Machine-learning estimates, not calculations

Formula	Space group	Case	Theory	Remark	Result
bixbyite Sc2O3	-	Be on Sc's site next to Mg on Sc's site	estimated HSE06	shallow levels aren't counted	ε(0/-2) − E_V 1.43 eV
monoclinic HfO2	-	tin substituting for hafnium next to interstitial nitrogen	estimated HSE06	shallow levels aren't counted	position of the +3/+2 level above the VBM 1.19 eV
4H-SiC	-	P on C's site next to interstitial Be	estimated HSE06	shallow levels aren't counted	transition level above valence band (+3/+1) 1.39 eV
wurtzite GaN	-	Sn on Ga's site next to interstitial N	ML-HSE06	shallow levels aren't counted	E(+2/+1) − E_VBM 1.15 eV
germanium	-	Bi_Ge substitutional defect paired with Mn at an interstitial site at nearest-neighbour distance	ML-predicted HSE06	shallow levels aren't counted	energy of the +2/+1 transition above the valence band top 0.35 eV
sphalerite ZnTe	-	boron on the zinc site paired with an extra, interstitial chromium atom	ML-predicted HSE06	shallow levels aren't counted	transition level above valence band (+1/-1) 1.95 eV
cubic BN	-	complex of C at a N site and Sb in place of one B atom	ML-HSE06	shallow levels aren't counted	thermodynamic +1/0 level above the valence band 4.79 eV
α-Al2O3	-	complex of a Fe atom occupying an Al site and a Cu_i interstitial	estimated HSE06	shallow levels aren't counted	+1/0 charge-state transition energy above the VBM 3.68 eV
rhombohedral LaAlO3	R-3c	substitutional Be on the Al sublattice paired with a Co_i interstitial	ML-predicted HSE06	shallow levels aren't counted	position of the +2/+1 level above the VBM 1.47 eV
cubic GaAs	-	1NN complex of the F_As substitutional defect with a vacancy on the As sublattice	ML-HSE06	shallow levels aren't counted	thermodynamic +1/0 level above the valence band 0.88 eV
diamond cubic Si	Fd-3m	vanadium interstitial neighboring substitutional Ag	estimated HSE06	shallow levels aren't counted	(+/0) donor level above the valence band 0.3 eV
β-Si3N4	-	Ga on N's site next to Hf on Si's site	surrogate HSE06	shallow levels aren't counted	ε(+4/+3) above the valence band maximum 0.17 eV
2H-MoS2	P63/mmc	C atom occupying a Mo site next to substitutional N on the S sublattice	surrogate HSE06	shallow levels aren't counted	E(0/-1) − E_VBM 0.3 eV
InGaZnO4	P2/m	Be at a site normally held by In in the first coordination shell of a single Si atom replacing In, an ordered alloy	surrogate HSE06	shallow levels aren't counted	E(+1/0) − E_VBM 0.68 eV
α-quartz SiO2	-	extra Cu atom between lattice sites adjacent to an interstitial H atom	surrogate HSE06	shallow levels aren't counted	+2/0 thermodynamic level (from VBM) 3.42 eV
zinc-blende GaSb	-	N interstitial beside Re in place of one Ga atom	ML-predicted HSE06	shallow levels aren't counted	transition level above valence band (0/-1) 0.49 eV